Surrogate-model predictions

Task: estimate the estimated HSE06 result for a complex of Hf-site Be and an interstitial Cr atom (Be_Hf–Cr_i) in HfO2 (Pca2_1, No. 29).
Answer: complex binding energy for Be_Hf′′ + Cr_i^× -> (Be_Hf–Cr_i)′′ (positive = bound) 1.03 eV

Task: estimate the ML-predicted HSE06 result for a complex of Ga-site Cu and a vacancy on the N sublattice (Cu_Ga–V_N) in wurtzite GaN (P6_3mc, No. 186).
Answer: complex binding energy for Cu_Ga′ + V_N^• -> (Cu_Ga–V_N)^× (positive = bound) 1.78 eV

Q: What does ML-predicted HSE06 give for a complex of In-site B and In-site Sc (B_In–Sc_In) in cubic InP (F-43m, No. 216)?
A: The complex binding energy for Fermi level at the conduction band minimum (positive = bound) is -0.01 eV.

Task: estimate the ML-HSE06 result for Sn on Si's site next to a vacancy of Si in α-quartz SiO2 (P3221).
Answer: complex binding energy for Sn_Si^× + V_Si′′′′ -> (Sn_Si–V_Si)′′′′ (positive = bound) 1.31 eV

Task: estimate the estimated HSE06 result for Ti on Al's site next to interstitial Cu in alpha-Al2O3 (R-3c).
Answer: complex binding energy for Ti_Al^• + Cu_i^•• -> (Ti_Al–Cu_i)^••• (positive = bound) -0.78 eV

Task: estimate the surrogate HSE06 result for a complex of Al-site Ca and an interstitial Be atom (Ca_Al–Be_i) in wurtzite AlN.
Answer: complex binding energy for Ca_Al^× + Be_i^•• -> (Ca_Al–Be_i)^•• (positive = bound) 0.96 eV

Task: estimate the surrogate HSE06 result for Al on Ga's site next to W on Ga's site in β-Ga2O3 (C2/m).
Answer: complex binding energy for Al_Ga^× + W_Ga^× -> (Al_Ga–W_Ga)^× (positive = bound) -0.04 eV

Task: estimate the ML-estimated HSE06 result for a complex of As-site O and a vacancy on the B sublattice (O_As–V_B) in zinc-blende BAs.
Answer: complex binding energy for O_As^• + V_B^× -> (O_As–V_B)^• (positive = bound) 1.52 eV

Task: estimate the ML-predicted HSE06 result for a complex of Ga-site Sc and an interstitial Ni atom (Sc_Ga–Ni_i) in zinc-blende GaAs (F-43m, No. 216).
Answer: complex binding energy for Fermi level in the middle of the gap (positive = bound) 0.19 eV

Task: estimate the ML-estimated HSE06 result for a complex of Zr-site Ca and O-site S (Ca_Zr–S_O) in monoclinic ZrO2.
Answer: complex binding energy for Ca_Zr′′ + S_O^•• -> (Ca_Zr–S_O)^× (positive = bound) 1.46 eV

Q: What does ML-predicted HSE06 give for a complex of a substitutional Au atom and an interstitial Mn atom (Au_Ge–Mn_i) in diamond-cubic Ge (Fd-3m, No. 227)?
A: The complex binding energy for Au_Ge′ + Mn_i^× -> (Au_Ge–Mn_i)′ (positive = bound) is 1.52 eV.

Q: What does ML-HSE06 give for a complex of C-site B and C-site In (B_C–In_C) in 4H-SiC?
A: The complex binding energy for neutral pair from neutral constituents (positive = bound) is 1.59 eV.

Q: What does ML-predicted HSE06 give for As on Ge's site next to Ni on Ge's site in rutile GeO2 (P42/mnm)?
A: The complex binding energy for As_Ge^• + Ni_Ge^× -> (As_Ge–Ni_Ge)^• (positive = bound) is 0.18 eV.